ML estimates for known or invented materials

an ML model of a learned potential run on amorphous Al78Si16Sc6 oxide finished: density = 2.9 g/cm³
an ML model of a learned potential run on amorphous Si86Y14 oxide finished: density = 2.5 g/cm³